OK so Cs2PbBr6 has an ML-estimated highest Γ-point phonon frequency of 210 cm⁻¹.
For the model, Ni(HS)2 gets an ML-estimated highest Raman-active frequency of 2072 cm⁻¹.
Summary
DyNaO₈Se₂
ML-estimated highest Γ-point phonon frequency: 116 meV
OK so Cs3ZnNi3I2Cl9 has an ML-estimated highest zone-centre phonon frequency of 346 cm⁻¹.
Cu₂O₈Pd₂S — ML-estimated highest zone-centre phonon frequency: 1180 cm⁻¹
Property summary for AlH₂NaO₅Ru: ML-estimated highest optical phonon frequency, 1767 cm^-1.